Properties predicted by machine learning.

At the ML-PBEsol+U level, PbBa₃O₄ (space group C2/m) (remark: without LO-TO splitting) shows a top zone-centre optical mode of 433 cm^-1.
At the ML-PBEsol+U level, perovskite VScO₃ (remark: without LO-TO splitting) shows a top zone-centre optical mode of 678 cm^-1.